Q: What does ML-HSE give for C5H6AgN3O2 [Fdd2]?
A: The high-frequency relative permittivity is 2.89.